Task: estimate the ML-r2SCAN result for Si0.93Al0.07O1.53N0.29 glass (remark: a learned potential made the glass).
Answer: static dielectric constant 4.62

Task: estimate the ML-r2SCAN result for amorphous Sn82Zr12Si6 oxide (remark: a learned potential made the glass).
Answer: static dielectric constant 14.8

Task: estimate the ML-r2SCAN result for amorphous Zn82Al12Ga6 oxide (remark: a learned potential made the glass).
Answer: static dielectric constant 11.5

Task: estimate the ML-r2SCAN result for Se77Ge15S8 glass (remark: a learned potential made the glass).
Answer: static dielectric constant 7.6

Task: estimate the ML-r2SCAN result for ZrO2-K2O-P2O5-Ga2O3 glass (23.6 mol% K2O, 7.4 mol% P2O5 and 4.1 mol% Ga2O3, balance ZrO2) (remark: a learned potential made the glass).
Answer: static dielectric constant 12.8

Q: What does ML-r2SCAN give for Al2O3-La2O3-HfO2-ZrO2 glass (26 mol% HfO2, 24.4 mol% La2O3 and 11.4 mol% ZrO2, balance Al2O3) (remark: a learned potential made the glass)?
A: The static dielectric constant is 16.5.

Task: estimate the ML-r2SCAN result for amorphous Sb23As6Se61Te10 (remark: a learned potential made the glass).
Answer: static dielectric constant 23.8

Q: What does ML-r2SCAN give for amorphous Ga32Sn26Ta22In20 oxide (remark: a learned potential made the glass)?
A: The static dielectric constant is 14.8.

Task: estimate the ML-r2SCAN result for Si0.48Y0.45Ca0.07O0.94N0.51 glass (remark: a learned potential made the glass).
Answer: static dielectric constant 13.4

Task: estimate the ML-r2SCAN result for Te54Si24Ge22 glass (remark: a learned potential made the glass).
Answer: static dielectric constant 16.5

Q: What does ML-r2SCAN give for Te64Ge23Sb13 glass (remark: a learned potential made the glass)?
A: The static dielectric constant is 35.0.

Q: What does ML-r2SCAN give for PbO-SnO2-ZrO2 glass (28 mol% SnO2 and 10 mol% ZrO2, balance PbO) (remark: a learned potential made the glass)?
A: The static dielectric constant is 19.2.

Task: estimate the ML-r2SCAN result for In2O3-SnO2-WO3 glass (22 mol% SnO2 and 20.5 mol% WO3, balance In2O3) (remark: a learned potential made the glass).
Answer: static dielectric constant 16.8

Task: estimate the ML-r2SCAN result for Al2O3-Sc2O3-BaO glass (37.4 mol% BaO and 20.3 mol% Sc2O3, balance Al2O3) (remark: a learned potential made the glass).
Answer: static dielectric constant 12.0

Q: What does ML-r2SCAN give for Ge52Se40Sb8 glass (remark: a learned potential made the glass)?
A: The static dielectric constant is 22.6.

Task: estimate the ML-r2SCAN result for HfO2-WO3-ZrO2 glass (14 mol% WO3 and 11 mol% ZrO2, balance HfO2) (remark: a learned potential made the glass).
Answer: static dielectric constant 18.0

Task: estimate the ML-r2SCAN result for Al2O3/SrO-doped HfO2 glass (3.1 mol% Al2O3 and 3.1 mol% SrO) (remark: a learned potential made the glass).
Answer: static dielectric constant 18.3

Task: estimate the ML-r2SCAN result for Al2O3-HfO2-La2O3-In2O3 glass (39.7 mol% Al2O3, 9.9 mol% La2O3 and 3.1 mol% In2O3, balance HfO2) (remark: a learned potential made the glass).
Answer: static dielectric constant 14.4

Q: What does ML-r2SCAN give for Ta0.74W0.26O1.13N glass (remark: a learned potential made the glass)?
A: The static dielectric constant is 23.3.

Q: What does ML-r2SCAN give for Se74As21Ge5 glass (remark: a learned potential made the glass)?
A: The static dielectric constant is 9.4.

Q: What does ML-r2SCAN give for Se67Sb24Al9 glass (remark: a learned potential made the glass)?
A: The static dielectric constant is 20.3.

Task: estimate the ML-r2SCAN result for amorphous Zn87Si13 oxide (remark: a learned potential made the glass).
Answer: static dielectric constant 11.0

Q: What does ML-r2SCAN give for amorphous Ga27Ge17Se56 (remark: a learned potential made the glass)?
A: The static dielectric constant is 13.8.

Q: What does ML-r2SCAN give for Al2O3-HfO2-Y2O3 glass (31.9 mol% HfO2 and 11.8 mol% Y2O3, balance Al2O3) (remark: a learned potential made the glass)?
A: The static dielectric constant is 12.0.